Learned estimates of DFT results for possibly hypothetical materials (not calculations):

Q: What does ML-r2SCAN give for Br in Ag at 600 K?
A: The Gibbs free energy of grain boundary segregation is -0.53 eV.

Task: estimate the ML-HSE06 result for (H3O)4HfOsBr12 (P-1).
Answer: estimated energy band gap 1.52 eV

Q: What does ML-HSE06 on a learned potential's paths give for Lu migration by the vacancy mechanism in LuN (P42/mnm) (charge: 3, path: the easiest)?
A: The migration barrier is 2.27 eV.

Task: estimate the ML-HSE06 result for YbPO4 (I41/amd).
Answer: clamped-ion dielectric permittivity ε(∞) 3.05

Q: What does ML-r2SCAN give for La8YHf2Ru6 (Cmme)?
A: The rigidity modulus is 20.8 GPa.

Q: What does ML-HSE06 give for Ag2 Pb1 S2 Se2 Si1 (C2)?
A: The estimated energy band gap is 1.56 eV.

Q: What does ML-r2SCAN+U+rVV10 give for a (110) slab of Tl$_2$TiF$_5$·H$_2$O (Cmcm) (from the bulk band edges)?
A: The E$_{vac}$ − E$_{VBM}$ is 5.29 eV.

Task: estimate the ML-r2SCAN+rVV10 result for Sn$_{88}$As$_{12}$ metallic glass (at.%) (remark: a learned potential made the glass).
Answer: per-atom formation energy 0.11 eV per atom

Task: estimate the ML-r2SCAN result for La2 Sc1 Se3 (Immm).
Answer: rigidity modulus 34.5 GPa

Task: estimate the ML-r2SCAN with HSE06 band edges result for the point defect $\mathrm{C_{As}}$ in As3 Ge3 K1 (Pbam) (at the chemical potential limit most favorable to the defect) (remark: further charges may be stable).
Answer: energy of defect formation with the Fermi level at the gap centre 2.41 eV

Q: What does ML-r2SCAN give for Ca3 O14 P4 Sr1 (Cmcm)?
A: The formation enthalpy is -3.01 eV per atom.

Q: What does ML-r2SCAN give for Cd1 Mg4 Tl3 (P4/mmm)?
A: The estimated energy band gap is 0.00 eV.

Task: estimate the ML-r2SCAN+rVV10 result for Ge and B on each other's sites in BGeS3 (P-31m) (charge: 0).
Answer: swap energy ΔE$_{swap}$ for two nearby atoms 2.06 eV

Q: What does ML-r2SCAN with HSE06 band edges give for a Sc$_3$In/GaAs (110) Schottky contact (remark: this method failed a lab check)?
A: The Schottky barrier to the conduction band is 0.41 eV.

Task: estimate the ML-r2SCAN result for Al1 Bi3 O18 Si6 (P3).
Answer: hole effective mass 2.47 m0

Task: estimate the ML-r2SCAN+rVV10 with HSE06 band edges result for a tetragonal Sn (100) contact on tetragonal GeO$_2$ (100) (remark: this method failed a lab check).
Answer: Schottky barrier to the conduction band -0.16 eV